Properties predicted by machine learning for known or invented materials (not calculations).

Within ML-r²SCAN, As and Nb on each other's sites in Ti5Nb5As6 (Amm2) (charge: 0) is found to have an energy to exchange two nearby atoms of 2.85 eV. Within ML-r²SCAN, Te and Au on each other's sites in Pd3AuTe6 (R3, no. 146) (charge: 0) is found to have an energy to exchange two nearby atoms of 0.95 eV.